# Approximate values from a learned model for materials that may not exist (not first-principles results)

ML-DFT-r2SCAN run on AlV₂SnPd₇ (C2/m) finished: free-carrier plasma frequency = 2.32 eV
ML-DFT-r2SCAN run on Au8AlGa2 (R3m) finished: free-carrier plasma frequency = 5.72 eV
ML-DFT-r2SCAN run on BaTbPt₄ (F4̄3m) finished: free-carrier plasma frequency = 4.20 eV
ML-DFT-r2SCAN run on AcIr₃Pt₂ (P6/mmm) finished: plasma energy ħω_p (r2SCAN) = 4.69 eV
ML-DFT-r2SCAN run on Y₃Rh₂PtIn₃ (P6̄2m) finished: free-carrier plasma frequency = 3.64 eV
ML-DFT-r2SCAN run on LaNi₄In₆ (I4̄2m) finished: free-carrier plasma frequency = 2.43 eV
ML-DFT-r2SCAN run on CaCo₃Si₂ (P6₃/mmc) finished: free-carrier plasma frequency = 4.24 eV
ML-DFT-r2SCAN run on Pa₅CoRh (P2₁/m) finished: free-carrier plasma frequency = 2.64 eV
ML-DFT-r2SCAN run on La₂Mg₂Sc₂RhAu (Amm2) finished: free-carrier plasma frequency = 2.54 eV
ML-DFT-r2SCAN run on Zr₃Sc₂Al (P4/mmm) finished: free-carrier plasma frequency = 3.10 eV
ML-DFT-r2SCAN run on LaMgAuIn (F4̄3m) finished: free-carrier plasma frequency = 5.37 eV
ML-DFT-r2SCAN run on Sc₈Ga₂RuPt (P4/mmm) finished: free-carrier plasma frequency = 2.16 eV
ML-DFT-r2SCAN run on Sr₅Mn₂Zn₄In₆Ni₅Pt₃ (P4mm) finished: free-carrier plasma frequency = 3.32 eV
ML-DFT-r2SCAN run on La₂Ni₄TlAs₃ (P4̄m2) finished: free-carrier plasma frequency = 3.40 eV
ML-r2SCAN+rVV10 run on Y₄PtTe₂S (P2/m) finished: free-carrier plasma frequency = 2.60 eV
ML-DFT-r2SCAN run on SrGa2Pd (Pnma) finished: free-carrier plasma frequency = 3.32 eV
ML-r2SCAN, from the Fermi surface run on Ca₂Y₃Ag₆B₂₄ (P3̄m1) finished: ⟨ħω_p⟩ = 3.11 eV
ML-DFT-r2SCAN run on IrCuIn₄ (P4/mmm) finished: free-carrier plasma frequency = 6.81 eV
ML-DFT-r2SCAN run on La₁₀Y₂Mg₃Pd₁₀ (P4/mbm) finished: free-carrier plasma frequency = 2.36 eV
ML-DFT-r2SCAN run on LaCuPd₂ (Cmcm) finished: free-carrier plasma frequency = 3.50 eV
ML-DFT-r2SCAN run on RuCuZn₆ (Cmmm) finished: free-carrier plasma frequency = 4.64 eV
ML-DFT-r2SCAN run on La₄Ni₂P₃ (Cmcm) finished: free-carrier plasma frequency = 1.93 eV
ML-DFT-r2SCAN run on VWMn (P4/nmm) finished: free-carrier plasma frequency = 3.96 eV
ML-DFT-r2SCAN run on Ca₄Al₈PdPt₂Au (I4/mmm) finished: free-carrier plasma frequency = 4.16 eV
ML-DFT-r2SCAN run on YIr₂Sn₃ (Cmcm) finished: free-carrier plasma frequency = 3.57 eV
ML-DFT-r2SCAN run on Ba10Sr6Mg5 (P3121) finished: free-carrier plasma frequency = 1.17 eV
ML-DFT-r2SCAN run on Ba₂NiPd₃Zn₄ (P4̄m2) finished: free-carrier plasma frequency = 3.79 eV
ML-DFT-r2SCAN run on Zn3In2N4 (C2221) finished: free-carrier plasma frequency = 0.94 eV
ML-DFT-r2SCAN run on ordered BaIn₃.₅Ga₇.₅Si₀.₅Ge₄.₅ (R3̄m) finished: free-carrier plasma frequency = 2.69 eV
ML-DFT-r2SCAN run on CeCu₂Ga₂ (I4/mmm) finished: free-carrier plasma frequency = 4.37 eV
ML-DFT-r2SCAN run on AuRuPd (Fddd) finished: free-carrier plasma frequency = 4.59 eV
ML-DFT-r2SCAN run on La₁₆Cu₈Sn₁₅P₅ (Pmna) finished: free-carrier plasma frequency = 1.73 eV